Neural-network predictions for known or invented materials (not simulated directly).

Task: estimate the ML-r2SCAN meta-GGA result for H₃Zn₂NbO₆ [Fddd].
Answer: r2SCAN high-frequency relative permittivity 3.64

Q: What does ML-r²SCAN+rVV10 with HSE06 band edges give for a film of CoAl(110) on SrF₂(111)?
A: The ΦBn is 3.18 eV.

Task: estimate the ML-r²SCAN+rVV10 result for a film of Pb(001) on LaScO₃(001) (remark: this method failed a lab check).
Answer: ideal work of separation 0.53 J/m2

Task: estimate the ML-r2SCAN meta-GGA result for a CaSn(CO₃)₂(0 1 1) slab [P2₁/c].
Answer: ionization energy 6.09 eV

Q: What does ML-r2SCAN meta-GGA give for ordered Sr₂Sn₀.₁₂₅Si₀.₈₇₅O₄ [P1]?
A: The formation energy per atom is -3.20 eV atom⁻¹.

Task: estimate the ML-r²SCAN with HSE06 band edges result for GaN(000-1) with a LaPt₂ overlayer (remark: this method failed a lab check).
Answer: ΦBn 1.81 eV

Q: What does ML-HSE06+SOC give for In0.4375Ga0.5625As/Al0.875Ga0.125As0.875Sb0.125 on AlAs(001) (remark: this method failed a lab check)?
A: The Ec(second layer) - Ec(first layer) is 0.50 eV.

Q: What does an ML model of a learned potential give for a-As₃₈Te₂₈Si₂₀Ga₁₄?
A: The ρ is 4.60 g/cm3.